We used a machine-learned model to estimate what the named method would give for every value below; these are not calculations or measurements. Some random noise has been added.

Evaluating the work of separation after relaxation for TiN(001) on Ti-ended 211 MAX-structured Ti₂AlC(0001) with S at a coverage of 0.55 ML where the two meet (remark: this method has passed no lab check, and failed one on pairs that react) with ML-r2SCAN+rVV10 gives 1.26 J/m².
The relaxed film-substrate work of separation obtained with ML-r2SCAN for Cd(0001)/HfO₂(001) (baddeleyite type) with F at 13.3 atoms per nm² between film and substrate (remark: not checked against measurements) is 1.5 J/m².
For Cu on Si's site next to interstitial O in zinc-blende SiGe (F-43m, an ordered alloy), the ML-HSE06 binding energy (positive if they attract) (between neutral defects) is about 0.7 eV.
In this work, the binding energy (positive if they attract) (between neutral defects) for As on Cd's site next to interstitial O in zinc-blende CdTe (F-43m) at the ML-HSE06 level is 2.44 eV.
What does ML-r2SCAN+rVV10 give for the work of separation of an overlayer of Ca(001) on B-ended aluminium diboride-structured ZrB₂(0001) with H at an areal density of 6.7 nm^-2 at the buried interface (remark: this method has passed no lab check, and failed one on pairs that react)? 3.1 J/m².
